Estimated by a model fitted to DFT

We ran surrogate HSE06 on Sn on Ga's site next to interstitial N in β-Ga2O3 (space group C2/m) and found that its Eb for (Sn_Ga-Nᵢ)[+1] from Sn_Ga[+1] + Nᵢ[0] (energy cost of separating the pair) is -0.07 eV.

We ran surrogate HSE06 on the Si_Al–Kᵢ pair in theta-alumina (remark: shallow levels aren't counted) and found that its trap level Et − Ev (+2/0) is 5.28 eV.

We ran ML-estimated HSE06 on substitutional nitrogen complexed with vanadium at an interstitial site in diamond cubic silicon (space group Fd3̄m, No. 227) and found that its Eb for neutral pair from neutral constituents (energy cost of separating the pair) is 2.32 eV.

We ran estimated HSE06 on the Be_Ga–Cu_Ga pair in alpha-gallium nitride and found that its Eb for neutral pair from neutral constituents (energy cost of separating the pair) is 0.47 eV.

When C on O's site next to Ca on Si's site in α-quartz SiO2 (space group P3221) is calculated with ML-estimated HSE06, the Eb for EF = Ev + Eg/2 (energy cost of separating the pair) is 2.52 eV.

We ran ML-predicted HSE06 on the B_Hf–Lu_Hf pair in ferroelectric orthorhombic hafnium oxide (remark: shallow levels aren't counted) and found that its trap depth Ec − Et (−3/−4) is 0.43 eV.

When the Pt_C–Sn_C pair in 4H-silicon carbide (space group P6₃mc, No. 186) is calculated with ML-HSE06, the Eb for neutral pair from neutral constituents (energy cost of separating the pair) is 0.45 eV.

When Si on Zr's site next to interstitial Cr in monoclinic ZrO2 (space group P21/c) is calculated with estimated HSE06, the Eb for (Si_Zr-Crᵢ)[+4] from Si_Zr[+1] + Crᵢ[+3] (energy cost of separating the pair) is 0.73 eV.

When tin substituting for boron complexed with vanadium at an interstitial site in cubic boron arsenide (space group F4̄3m, No. 216) is calculated with ML-predicted HSE06, the Eb for (Sn_B-vanadiumᵢ)[+1] from Sn_B[+1] + vanadiumᵢ[0] (energy cost of separating the pair) is 0.2 eV.

We ran estimated HSE06 on the Be_Hf–La_Hf pair in ordered Hf₀.₅Zr₀.₅O₂ (space group Pc, No. 7) (an ordered alloy) (remark: shallow levels aren't counted) and found that its trap level Et − Ev (0/−1) is 0.99 eV.

When P on Ga's site next to Sn on Ga's site in zinc-blende GaAs (space group F-43m) is calculated with ML-estimated HSE06, the Eb for (P_Ga-Sn_Ga)[+1] from P_Ga[0] + Sn_Ga[+1] (energy cost of separating the pair) is 0.21 eV.

When the Ge_Mg–Coᵢ pair in magnesium oxide (space group Fm3̄m, No. 225) is calculated with ML-predicted HSE06 (remark: shallow levels aren't counted), the trap depth Ec − Et (0/−1) is 1 eV.